Within ML-DFT (r2SCAN), Al₂O₃ covered by MnTi (remark: a learned potential made the glass; this method failed a lab check) is found to have an effective work function of 3.68 eV.
Within ML-DFT (r2SCAN), HfSiO₄ covered by crystalline VW (remark: a learned potential made the glass; this method failed a lab check) is found to have an effective work function of 4.28 eV.
Within ML-DFT (r2SCAN), HfO₂ covered by crystalline MoW (remark: a learned potential made the glass; this method failed a lab check) is found to have an effective work function of 3.95 eV.
crystalline Au3YN4 on amorphous ZrO2 was studied in ML-DFT (r2SCAN) (remark: a learned potential made the glass; this method failed a lab check), where its effective work function equals 4.20 eV.